Learned estimates of DFT results for real and hypothetical materials

When Ag11GeAs2S12 (C2) is calculated with ML-B3LYP (remark: without LO-TO splitting), the highest-frequency Γ mode without LO–TO splitting is 391 cm^-1.
When CaSc4O7 (P212121) is calculated with ML-r²SCANh (remark: without LO-TO splitting), the highest-frequency Γ mode without LO–TO splitting is 712 cm^-1.
We ran ML-r2SCAN on Sc4YSe2 (scandium yttrium selenide) (C2/c) (remark: without LO-TO splitting) and found that its highest-frequency Γ mode without LO–TO splitting is 262 cm^-1.
When Lu8Ni7As8Pd (P4/m) is calculated with ML-r2SCAN (remark: without LO-TO splitting), the highest-frequency Γ mode without LO–TO splitting is 258 cm^-1.